Surrogate-model predictions

Task: estimate the ML-r2SCAN+rVV10 result for P63/mmc AuSn(10-10) on P63/mmc Lu(10-10).
Answer: work of separation 2.94 J/m2

Q: What does ML-r2SCAN+rVV10 give for Pd4S(100) on a Nb(110) substrate?
A: The work of separation is 4.49 J/m2.

Task: estimate the ML-r2SCAN+rVV10 result for Fm-3m Pt(100) on I4/m XeIF7(001) (remark: this method failed a lab check: work of separation).
Answer: work of separation 0.3 J/m2

Q: What does ML-r2SCAN+rVV10 give for BiNbO4(010) on an Al5C3N(0001) substrate?
A: The work of separation is 0.63 J/m2.

Q: What does ML-r2SCAN+rVV10 give for tetragonal YSi2(001) on a KLaS2(10-11) substrate (remark: this method failed a lab check: work of separation)?
A: The work of separation is 0.48 J/m2.

Task: estimate the ML-r2SCAN+rVV10 result for Nb3S4(10-10) on a TiS3(001) substrate (remark: this method failed a lab check: work of separation).
Answer: work of separation 1.27 J/m2

Task: estimate the ML-r2SCAN+rVV10 result for OsAl2(101) on a Li2ZrF6(10-10) substrate.
Answer: work of separation 0.58 J/m2

Q: What does ML-r2SCAN+rVV10 give for Mo2C(010) on a CaMg2N2(10-11) substrate (remark: this method failed a lab check: work of separation)?
A: The work of separation is 2.39 J/m2.

Q: What does ML-r2SCAN+rVV10 give for Th(100) on a TiN(100) substrate?
A: The work of separation is 1.96 J/m2.

Task: estimate the ML-r2SCAN+rVV10 result for LaPt2(110) on a SrRuO3(100) substrate.
Answer: work of separation 3.72 J/m2

Q: What does ML-r2SCAN+rVV10 give for P4/mmm TiAlN2(001) [rock salt (100)] on Fm-3m NaI(100) (remark: this method failed a lab check: work of separation)?
A: The work of separation is 0.51 J/m2.

Q: What does ML-r2SCAN+rVV10 give for Ti2AlC(0001) on an Ag3Sn(100) substrate?
A: The work of separation is 3.57 J/m2.

Task: estimate the ML-r2SCAN+rVV10 result for MoB(001) on a bcc W(110) substrate.
Answer: work of separation 6.03 J/m2

Task: estimate the ML-r2SCAN+rVV10 result for Cu3Au(111) on SrO-ended SrTiO3(001) (cubic perovskite structure) (remark: this method failed a lab check: a work of adhesion's change between two substrates).
Answer: work of separation 0.82 J/m2

Task: estimate the ML-r2SCAN+rVV10 result for WC(11-20) on an YPO4(110) substrate (remark: this method failed a lab check: work of separation).
Answer: work of separation 1.93 J/m2

Q: What does ML-r2SCAN+rVV10 give for P42/mnm RuO2(110) on Pm-3m TmTl(111)?
A: The work of separation is 4.22 J/m2.